Within ML-DFT (r2SCAN), Sr$_2$Pd$_2$Au in Immm is found to have a G of 24.4 GPa. Mo$_4$InAlC$_2$ in I4/mmm was studied in ML-DFT-PBEsol, where its estimated bandgap energy equals 0.00 eV. Within ML-DFT (r2SCAN), the SmAgBi (010) surface in Pnma is found to have an E$_{vac}$ − E$_F$ of 3.86 eV. Within ML-DD-RSH-CAM, a vacant Se site in Sr$_3$GeSe in Pnma (remark: further charges may be stable) is found to have a (0/+) CTL above the VBM of 0.70 eV. Within ML-r²SCAN+U, Tl$_2$Pb$_2$Cu$_2$GeSiO$_8$ in P2$_1$ is found to have an estimated bandgap energy of 2.18 eV. bilayer GaTe was studied in ML-r²SCAN+rVV10 (remark: this method failed a lab check), where its energy per unit area required to separate the layers equals 0.232 J m⁻². the interface of In$_{0.875}$Al$_{0.125}$As$_{0.875}$Sb$_{0.125}$ with InAs$_{1-x}$P$_x$ (x = 0.625) on InP(001) was studied in ML-HSE06 + spin-orbit coupling (remark: this method failed a lab check), where its conduction band offset of the second layer with respect to the first layer equals 0.11 eV. La$_6$NiTi$_2$ in P3m1 was studied in ML-DFT (r2SCAN), where its estimated bandgap energy equals 0.00 eV.